These calculated values have been blurred a little, so none is exact

We ran approximate HSE on diffusion of interstitial calcium in zincblende BN (space group F-43m, cubic) (doubly positive) (remark: In r2SCAN a form with the displaced host atom further from the guest, or the host further rearranged, lies up to 0.3 eV below the lowest compact form) and found that its migration barrier (in all three dimensions) is 2.14 eV. We ran approximate r²SCAN on Pd migration by the interstitial mechanism in WS2 (space group P63/mmc) (bulk 2H, charge 0) and found that its migration barrier (within the (0 0 1) plane) is 1.18 eV.